Estimates from a network trained on simulations for known or invented materials (not simulated directly):

Within ML-r2SCAN meta-GGA, NbGa$_{5}$GeMo in Cmmm is found to have a bulk modulus K of 133 GPa.